Machine-learning estimates, not calculations

Al(110) (Fm$\bar{3}$m)/MoO$_{2}$(100) (P4$_{2}$/mnm); surrogate r2SCAN+rVV10; ideal work of separation (W$_{sep}$): 1.86 J m⁻²
Ru$_{5}$Si$_{3}$(010) (Pbam)/Na$_{2}$S(111) (Fm$\bar{3}$m); surrogate r2SCAN+rVV10 (remark: this method failed a lab check: work of separation); ideal work of separation (W$_{sep}$): 1.03 J m⁻²
Co$_{2}$FeAl(111) (Fm$\bar{3}$m)/Ti$_{2}$Se(100) (Pnnm); surrogate r2SCAN+rVV10; ideal work of separation (W$_{sep}$): 4.09 J m⁻²
CoGe$_{2}$(111) (Cmce)/Rh$_{2}$P(100) (Fm$\bar{3}$m); surrogate r2SCAN+rVV10; ideal work of separation (W$_{sep}$): 4.07 J m⁻²
NbSe$_{2}$(0001) (P6$_{3}$/mmc)/Ga(111) (Cmce); surrogate r2SCAN+rVV10; ideal work of separation (W$_{sep}$): 1.06 J m⁻²
CdS(110) (F$\bar{4}$3m)/AlGaAs$_{2}$(112) (P$\bar{4}$m2) [zincblende (110)]; surrogate r2SCAN+rVV10; ideal work of separation (W$_{sep}$): 1.57 J m⁻²
AlF$_{3}$(10$\bar{1}$1) (R$\bar{3}$c)/C(111) (Fd$\bar{3}$m); surrogate r2SCAN+rVV10; ideal work of separation (W$_{sep}$): 1.82 J m⁻²
ThN(100) (Fm$\bar{3}$m)/CoGa(110) (Pm$\bar{3}$m); surrogate r2SCAN+rVV10; ideal work of separation (W$_{sep}$): 2.36 J m⁻²
V$_{3}$S(110) (I$\bar{4}$2m)/Cr$_{3}$Si(100) (Pm$\bar{3}$n); surrogate r2SCAN+rVV10; ideal work of separation (W$_{sep}$): 4.1 J m⁻²
NbAs(001) (I4$_{1}$md)/Ba$_{2}$ZrS$_{4}$(001) (I4/mmm); surrogate r2SCAN+rVV10 (remark: this method failed a lab check: work of separation); ideal work of separation (W$_{sep}$): 1.62 J m⁻²
MnGa(001) (P4/mmm)/YB$_{4}$(001) (P4/mbm); surrogate r2SCAN+rVV10; ideal work of separation (W$_{sep}$): 4.08 J m⁻²
Pt$_{3}$Ge(101) (I4/mcm)/LaCu$_{2}$(0001) (P6/mmm); surrogate r2SCAN+rVV10; ideal work of separation (W$_{sep}$): 3.34 J m⁻²
Mo(110) (Im$\bar{3}$m)/Ti$_{5}$Al$_{2}$C$_{3}$(0001) (R$\bar{3}$m); surrogate r2SCAN+rVV10; ideal work of separation (W$_{sep}$): 4.91 J m⁻²
Na(100) (Im$\bar{3}$m)/Co(10$\bar{1}$1) (P6$_{3}$/mmc); surrogate r2SCAN+rVV10; ideal work of separation (W$_{sep}$): 1.45 J m⁻²
P-62m Pd2Si(10-10) on P-3m1 SiTe2(01-11); surrogate r2SCAN+rVV10; ideal work of separation (W$_{sep}$): 1.72 J m⁻²
Nb(100) (Im$\bar{3}$m)/YCu$_{5}$(0001) (P6/mmm); surrogate r2SCAN+rVV10; ideal work of separation (W$_{sep}$): 3.33 J m⁻²
BaPd(010) (Cmcm)/GaSb(110) (F$\bar{4}$3m); surrogate r2SCAN+rVV10 (remark: this method failed a lab check: work of separation); ideal work of separation (W$_{sep}$): 1.02 J m⁻²
Fm-3m Ir(100) on P63/mmc BaNiO3(10-10); surrogate r2SCAN+rVV10 (remark: this method failed a lab check: work of separation); ideal work of separation (W$_{sep}$): 0.67 J m⁻²
Cmc21 Rb2Se3(010) on Ibam SiS2(010); surrogate r2SCAN+rVV10; ideal work of separation (W$_{sep}$): 0.23 J m⁻²
SrN$_{2}$O$_{6}$(110) (Pa$\bar{3}$)/ScPdSb(110) (F$\bar{4}$3m); surrogate r2SCAN+rVV10; ideal work of separation (W$_{sep}$): 0.88 J m⁻²
Hf$_{3}$Ge$_{2}$(111) (P4/mbm)/Cu$_{3}$Al(021) (Pmmn); surrogate r2SCAN+rVV10; ideal work of separation (W$_{sep}$): 3.16 J m⁻²
Cu(110) (Fm$\bar{3}$m)/HoS(100) (Fm$\bar{3}$m); surrogate r2SCAN+rVV10; ideal work of separation (W$_{sep}$): 1.76 J m⁻²
Cu$_{2}$SnTe$_{3}$(010) (Imm2)/NaBr(100) (Fm$\bar{3}$m); surrogate r2SCAN+rVV10 (remark: this method failed a lab check: work of separation); ideal work of separation (W$_{sep}$): 0.21 J m⁻²
P42/mnm RuO2(110) on I4/m Ti5Se4(110); surrogate r2SCAN+rVV10; ideal work of separation (W$_{sep}$): 2.43 J m⁻²
TaN(10$\bar{1}$0) (P$\bar{6}$2m)/HfZrO$_{4}$(102) (P2$_{1}$) [ferroelectric hafnia (210)]; surrogate r2SCAN+rVV10 (remark: this method failed a lab check: work of separation); ideal work of separation (W$_{sep}$): 3.04 J m⁻²
CuZn(110) coating on Nb-ended Nb$_{2}$AlC(0001) (211 MAX type); surrogate r2SCAN+rVV10 (remark: this method has passed no lab check, and failed one on pairs that react); separation work: 4 J m⁻²
NbN(10$\bar{1}$1) (P$\bar{6}$m2)/Pt$_{3}$Si(10$\bar{1}$) (C2/m); surrogate r2SCAN+rVV10; ideal work of separation (W$_{sep}$): 4.18 J m⁻²
MoP(10$\bar{1}$0) (P$\bar{6}$m2)/Mg$_{2}$Ge(110) (Fm$\bar{3}$m); surrogate r2SCAN+rVV10 (remark: this method failed a lab check: work of separation); ideal work of separation (W$_{sep}$): 1.67 J m⁻²
Ti$_{2}$O(0001) (P$\bar{3}$m1)/Nb$_{2}$B$_{3}$(111) (Cmcm); surrogate r2SCAN+rVV10; ideal work of separation (W$_{sep}$): 4.64 J m⁻²
Rb$_{2}$TeCl$_{6}$(110) (Fm$\bar{3}$m)/SrZrN$_{2}$(10$\bar{1}$4) (R$\bar{3}$m); surrogate r2SCAN+rVV10; ideal work of separation (W$_{sep}$): 0.76 J m⁻²
PdSb$_{2}$(110) (Pa$\bar{3}$)/Pd(110) (Fm$\bar{3}$m); surrogate r2SCAN+rVV10; ideal work of separation (W$_{sep}$): 3.34 J m⁻²
P-6m2 ZrTe(10-11) on I4/m Nb5Te4(110); surrogate r2SCAN+rVV10; ideal work of separation (W$_{sep}$): 1.43 J m⁻²